rhombohedral Ce₂MgMnHgTe₃S₃ (R3m) by ML-r2SCAN meta-GGA => formation energy from the elements -1.36 eV per atom